* Ca12Se6C [R-3]: ML-r2SCAN plasma frequency 1.32 eV